{"compound": "amorphous Si42Ge13Sb9Te36", "method": "ML-r2SCAN+rVV10", "remark": "a learned potential made the glass", "elastic modulus [GPa]": 39.0}